{"compound": "hexagonal LaZn₅(0001) on tetragonal Si₃Ge(110) [diamond structure (100)]", "method": "ML-r2SCAN+rVV10", "remark": "this method failed a lab check", "interface separation energy [J m-2]": 2.4}
{"compound": "hexagonal titanium aluminum carbide 312 (0001) on rhombohedral NaRhO₂(0001)", "method": "ML-r2SCAN+rVV10", "remark": "this method failed a lab check", "interface separation energy [J m-2]": 0.8}
{"compound": "Fm-3m Au(111) on I4/mmm TiGa3(101)", "method": "ML-r2SCAN+rVV10", "remark": "this method failed a lab check", "interface separation energy [J m-2]": 2.8}
{"compound": "tetragonal titanium trialuminide (101) on tetragonal CdZnTe₂(100) [zincblende (110)]", "method": "ML-r2SCAN+rVV10", "remark": "this method failed a lab check", "interface separation energy [J m-2]": 1.5}
{"compound": "orthorhombic Te₂SO₇(010) on monoclinic tantalum diarsenide (101̄)", "method": "ML-r2SCAN+rVV10", "remark": "this method failed a lab check", "interface separation energy [J m-2]": 0.2}
{"compound": "cubic iridium(111) on tetragonal thorium tetrachloride (101)", "method": "ML-r2SCAN+rVV10", "remark": "this method failed a lab check", "interface separation energy [J m-2]": 0.7}
{"compound": "orthorhombic nickel germanide (011) on orthorhombic AlGaN₂(100) [wurtzite (11-20)]", "method": "ML-r2SCAN+rVV10", "remark": "this method failed a lab check", "interface separation energy [J m-2]": 1.9}
{"compound": "R32 Ni3Se2(10-11) on Pnna BiTaO4(010)", "method": "ML-r2SCAN+rVV10", "remark": "this method failed a lab check", "interface separation energy [J m-2]": 0.4}
{"compound": "hexagonal AuSn(101̄0) on cubic tantalum(110)", "method": "ML-r2SCAN+rVV10", "remark": "this method failed a lab check", "interface separation energy [J m-2]": 3.0}
{"compound": "cubic zinc chromite (100) on cubic ThRh₃(111)", "method": "ML-r2SCAN+rVV10", "remark": "this method failed a lab check", "interface separation energy [J m-2]": 3.0}
{"compound": "cubic potassium iodide (100) on hexagonal cadmium sulfide (101̄0), lattice match 2", "method": "ML-r2SCAN+rVV10", "remark": "this method failed a lab check", "interface separation energy [J m-2]": 0.3}
{"compound": "tungsten(110) [Im3̄m] on orthorhombic silver copper sulfide (010)", "method": "ML-r2SCAN+rVV10", "remark": "this method failed a lab check", "interface separation energy [J m-2]": 2.9}
{"compound": "P63/mmc Be(0001) on F-43m CuBr(110)", "method": "ML-r2SCAN+rVV10", "remark": "this method failed a lab check", "interface separation energy [J m-2]": 0.7}
{"compound": "cubic YPt₂(100) on titanium dioxide (100) [P4₂/mnm], lattice match 2", "method": "ML-r2SCAN+rVV10", "remark": "this method failed a lab check", "interface separation energy [J m-2]": 2.0}
{"compound": "orthorhombic Cu₃Al(001) on orthorhombic BaCu₂S₂(001)", "method": "ML-r2SCAN+rVV10", "remark": "this method failed a lab check", "interface separation energy [J m-2]": 2.0}
{"compound": "cubic platinum(110) on orthorhombic SrGd₂O₄(100), lattice match 2", "method": "ML-r2SCAN+rVV10", "remark": "this method failed a lab check", "interface separation energy [J m-2]": 1.5}
{"compound": "orthorhombic zirconium digermanide (001) on hexagonal molybdenum ditelluride (0001), lattice match 2", "method": "ML-r2SCAN+rVV10", "remark": "this method failed a lab check", "interface separation energy [J m-2]": 0.5}
{"compound": "cubic zinc sulfide (110) on hexagonal gallium nitride (112̄0)", "method": "ML-r2SCAN+rVV10", "remark": "this method failed a lab check", "interface separation energy [J m-2]": 0.8}
{"compound": "Ia-3 Y2O3(110) on Fm-3m SrO(100)", "method": "ML-r2SCAN+rVV10", "remark": "this method failed a lab check", "interface separation energy [J m-2]": 1.1}
{"compound": "orthorhombic lead(II) oxide (100) on hexagonal lanthanum(0001)", "method": "ML-r2SCAN+rVV10", "remark": "this method failed a lab check", "interface separation energy [J m-2]": 0.9}
{"compound": "cubic HoTl(110) on orthorhombic yttrium scandate (100)", "method": "ML-r2SCAN+rVV10", "remark": "this method failed a lab check", "interface separation energy [J m-2]": 1.9}
{"compound": "rhombohedral barium hexafluorostannate (101̄0) on monoclinic lutetium pyrosilicate (110)", "method": "ML-r2SCAN+rVV10", "remark": "this method failed a lab check", "interface separation energy [J m-2]": 0.9}
{"compound": "P21/m Nb2Se3(10-1) on I-4 Cu2ZnSnS4(100)", "method": "ML-r2SCAN+rVV10", "remark": "this method failed a lab check", "interface separation energy [J m-2]": 0.4}
{"compound": "P63/mmc V2AlC(10-10) on Pnma Ni2Si(001)", "method": "ML-r2SCAN+rVV10", "remark": "this method failed a lab check", "interface separation energy [J m-2]": 3.0}